{"formula": "Rb3SnSbBr10", "sg": "P42/m", "xc": "ML-r2SCAN+rVV10 shifted to the HSE06 gap", "onset of direct absorption at 1 per μm [eV]": 2.44}
{"formula": "BaIn₂K₄O₆", "sg": "No. 5", "xc": "ML-r2SCAN+rVV10 shifted to the HSE06 gap", "predicted onset above band gap [eV]": 0.098}
{"formula": "GeW", "sg": "No. 63", "xc": "ML-r2SCAN meta-GGA", "absorption of a small sphere in water (700 to 1350 nm) [μm²/μm³]": 4.34}
{"formula": "CuZn(110) on Al2O3(100) (β-gallia structure)", "xc": "ML-r2SCAN+rVV10", "spacing [Å]": 2.84}
{"formula": "ErCuV", "sg": "P-62m", "xc": "ML-r2SCAN meta-GGA", "elastic constant (C11) [GPa]": 131}
{"formula": "CaMgV2O7", "sg": "P2/c", "xc": "ML-r2SCAN meta-GGA", "elastic constant (C44) [GPa]": 38.8}
{"formula": "Ni₅O₁₂P₂Se₂", "sg": "No. 38", "case": "at 300 K", "xc": "ML-r2SCAN+U", "heat capacity weighted anharmonic linewidth percent of frequency": 1.75}
{"formula": "Ge₃In₂Ir₂", "sg": "No. 12", "xc": "ML-r2SCAN meta-GGA", "interband ε2 (2 eV)": 16.9}
{"formula": "NiZnCo2", "sg": "Cmcm", "xc": "ML-r2SCAN meta-GGA", "lowest plasma frequency [eV]": 5.39}
{"formula": "AlCuRh₁₀Zn₈", "sg": "No. 123", "xc": "ML-r2SCAN meta-GGA", "resistivity times mean free path along best axis [×10⁻¹⁶ Ω m²]": 8.3}
{"formula": "HfNiSn₃Zr₅", "sg": "No. 99", "xc": "ML-r2SCAN meta-GGA", "volume [Å³/atom]": 21.3}
{"formula": "amorphous In–P–Mg–O (30.9 at.% In, 4.3 at.% P, 3.9 at.% Mg and 60.9 at.% O)", "xc": "ML-r2SCAN+rVV10", "remark": "a learned potential made the glass", "mean coordination of the cations": 5.41}
{"formula": "BaCr₃La₃O₁₂Sn", "sg": "No. 47", "xc": "ML-r2SCAN+U", "hole mass (along c) [m_e]": 5.6}
{"formula": "Cu₂O₂Sn", "sg": "No. 127", "xc": "ML-r2SCAN meta-GGA", "resistivity times mean free path along worst axis [×10⁻¹⁶ Ω m²]": 71}
{"formula": "BSi₇", "sg": "No. 65", "xc": "ML-r2SCAN meta-GGA", "cohesive energy [eV/atom]": 4.70}
{"formula": "Ca₂NiO₆Pa", "sg": "No. 12", "xc": "ML-r2SCAN+U", "electron density of states mass [m_e]": 4.7}
{"formula": "Sr7CaIn4Ni16Ge12", "sg": "Pmc21", "xc": "ML-r2SCAN meta-GGA", "magnetisation [T]": 0.016}
{"formula": "MoO₁₂Sm₆", "sg": "No. 148", "xc": "ML-r2SCAN meta-GGA", "volume [Å³/atom]": 14.4}
{"formula": "I₃MnNa", "sg": "No. 161", "xc": "ML-r2SCAN+rVV10", "electron mass (in the ab plane) [m_e]": 2.60}
{"formula": "O₉ScV₃", "sg": "No. 11", "xc": "ML-r2SCAN meta-GGA", "isochoric specific heat at 298 K [J/(g K)]": 0.679}
{"formula": "Ge₂Sn₂W₅", "sg": "No. 64", "xc": "ML-r2SCAN meta-GGA", "reflectance (450 nm) [%]": 49.1}
{"formula": "Ra2EuWO6", "sg": "Fm-3m", "xc": "ML-r2SCAN meta-GGA", "interband ε2 (5 eV)": 2.15}
{"formula": "Zr5O9", "sg": "P1", "xc": "ML-r2SCAN+U and HSE06", "largest longitudinal d [pC/N]": 9.6}
{"formula": "Im-3m W(110) on P-3m1 Ti2O(0001), fit 2", "xc": "ML-r2SCAN+rVV10", "contact potential [eV]": 0.29}